crystal & space group & theory & predicted dE_g/d ln V [eV] \\
\hline
Rb2SnSi3O9 & P-421c & ML-r2SCAN+rVV10 & -6.5 \\